ML estimates for possibly hypothetical materials (not calculations):

[ML-HSE06] amorphous Si58Al42 oxynitride with 6% N (remark: a learned potential made the glass): estimated gap with tail states = 5.1 eV
[ML-r²SCAN] amorphous Si-Mg-Al-O (cation ratio Si:Mg:Al = 52:44:4) (remark: a learned potential made the glass): estimated gap with tail states = 4.3 eV
[ML-r²SCAN] amorphous Mg18.2Si14.7Al7.8Ti2.6O40.8N15.9 (remark: a learned potential made the glass): estimated gap with tail states = 2.8 eV
[ML-HSE06] amorphous Al37Pt24Ta23Si16 oxide (remark: a learned potential made the glass): estimated gap with tail states = 4.4 eV